{"formula": "amorphous Al50Sb29Ti21 oxide", "xc": "an ML model of a learned potential", "density [g/cm³]": 3.88}
{"formula": "ordered Mg0.75Cd0.25Se0.125S0.875", "sg": "F-43c", "xc": "ML-DFT (r2SCAN)", "hole mass [m_e]": 1.64}